{"formula": "Ba6 Nb4 O16 Rh2 S4 Sb1", "sg": "I4/mmm", "xc": "ML-DFT (r2SCAN)", "shear modulus [GPa]": 65}